# Values estimated by a neural network for possibly hypothetical materials (not calculations)

[ML-HSE06 on a learned potential's paths] trigonal Co1 Mg1 O3 [P3], vacancy-mediated Co self-diffusion, ion charge: 2, path: the easiest: barrier height for migration = 2.10 eV
[an ML model of a dielectric-dependent hybrid with spin–orbit coupling] BiGaO3/BaSnO3, (001) orientation, at the in-plane lattice constant of BiIn0.75Lu0.25O3 (remark: this method failed a lab check): CBM of BaSnO3 relative to BiGaO3 = -0.99 eV
[ML-r2SCAN with hybrid band edges] amorphous Si0.7Hf0.3O2 on GaSb (remark: a learned potential made the glass; this method failed a lab check): conduction-edge offset (Si0.7Hf0.3O2 relative to GaSb) = 3.47 eV
[ML-r2SCAN+rVV10 with HSE06 band edges] tetragonal TaNi2(110) deposited on orthorhombic MoO3(100) (remark: this method failed a lab check): Schottky barrier Φ_n = 0.22 eV
[an ML model of a learned potential] amorphous As12S17Sb5Si14Te52: mass density (ρ) = 4.48 g/cc
[an ML model of a dielectric-dependent hybrid with spin–orbit coupling] LaScO3/La0.5Y0.5Al0.5Lu0.5O3, (001) orientation, at the in-plane lattice constant of NaTa0.5Sb0.5O3 (remark: this method failed a lab check): CBM of La0.5Y0.5Al0.5Lu0.5O3 relative to LaScO3 = 0.74 eV
[ML-r2SCAN with HSE06's shift] amorphous In0.68B0.32OxNy (N/(N+O) = 0.56) (remark: a learned potential made the glass; this method failed a lab check): predicted optical band gap (Tauc) = 2.05 eV
[ML-r2SCAN+rVV10] ScAlP [P3m1]: unscreened plasma frequency = 4.02 eV
[ML-r²SCAN] monoclinic Hf7 O16 Te1 [P21]: shear modulus = 89 GPa
[ML-r2SCAN+rVV10] orthorhombic Bi1 Pd2 Sn1 [Pmmn]: shear modulus = 29.9 GPa
[ML-r²SCAN] orthorhombic Ba1 Cu1 Dy1 O3 [Cmcm]: effective mass of holes = 3.23 m₀
[ML-HSE06 on a learned potential's paths] hexagonal Ag1 La3 S7 Si1 [P63], diffusion of interstitial Ag, ion charge: 1, path: the easiest: barrier height for migration = 0.21 eV
[ML-r2SCAN with HSE06's shift] amorphous As36Ge12Se52 (remark: a learned potential made the glass; this method failed a lab check): predicted optical band gap (Tauc) = 1.55 eV
[ML-HSE06] monoclinic Ge1 La1 O6 Sb1 [P21/c]: predicted electronic band gap = 4.96 eV
[ML-HSE06] tetragonal Ba3 Ge2 Pb1 Se8 [I41/acd]: clamped-ion dielectric permittivity ε(∞) = 6.39
[ML-r²SCAN] triclinic Hf16 Mo20 Ta3 Ti1 (2 1 -1) surface [P1]: surface energy σ = 2.55 J/m2
[ML-r²SCAN] tetragonal Al1 Au1 Sr2 [P4/mmm]: shear modulus = 19.8 GPa
[ML-r²SCAN] orthorhombic C2 La1 Ni1 (0 1 0) surface [Amm2]: surface energy σ = 1.38 J/m2
[ML-HSE06+D3] trigonal As2 Sb4 Se3 [P-3m1]: predicted electronic band gap = 0.03 eV
[ML-r2SCAN+rVV10] cubic BaF2(110) deposited on monoclinic Gd3BiO3(001) (remark: this method failed a lab check): work of interfacial separation = 0.86 J/m2
[ML-r²SCAN] SrCuSn4 [P21/m], (102) surface: surface energy σ = 0.48 J/m2
[ML-r2SCAN+U] triclinic Ca4 O20 Pd1 Ti2 V4 [P1]: clamped-ion dielectric permittivity ε(∞) = 5.05
[ML-r2SCAN+U] Co15H24Se2SO36 [P-1]: effective mass of holes = 15.2 m₀
[ML-r2SCAN+rVV10 with HSE06 band edges] monoclinic Ag1 As1 Cd2 Se4 [Cm], vacancy on the Ag sublattice (remark: further charges may be stable): (0/−1) thermodynamic transition level above the valence band edge = 0.06 eV
[ML-r²SCAN] rhombohedral Au1 Ir1 P2 [R-3m]: CBM effective mass = 0.265 m₀
[ML-HSE06 with spin–orbit coupling] InP0.8125Sb0.1875/In0.6875Ga0.3125As on InP(001) (remark: this method failed a lab check): VBM of InP0.8125Sb0.1875 relative to In0.6875Ga0.3125As = 0.00 eV
[ML-HSE06 with spin–orbit coupling] In0.5625Ga0.4375As/InAs, (110) orientation, at the in-plane lattice constant of InP (remark: this method failed a lab check): CBM of InAs relative to In0.5625Ga0.4375As = -0.08 eV
[an ML model of a dielectric-dependent hybrid with spin–orbit coupling] Sr0.5Pb0.5SnO3/Ba0.5Ca0.5Zr0.25Hf0.75O3, (001) orientation, at the in-plane lattice constant of Sr0.5Ca0.5ZrO3 (remark: this method failed a lab check): VBM of Sr0.5Pb0.5SnO3 relative to Ba0.5Ca0.5Zr0.25Hf0.75O3 = 0.92 eV
[ML-r2SCAN+D3] amorphous As6Ga26Te68 (remark: a learned potential made the glass): formation energy E_f = -0.13 eV atom⁻¹
[ML-r²SCAN] AlN(0001) covered by Ca5Sb3: interface energy = 1.68 J/m2
[ML-r2SCAN+rVV10] film of Mo(110) on YB6(111) (remark: this method failed a lab check): work of separation (WoS) = 3.42 J/m2
[ML-HSE06] Sr2CoScO5 [P21], (21-1) surface, from the bulk band edges: ionization energy = 5.98 eV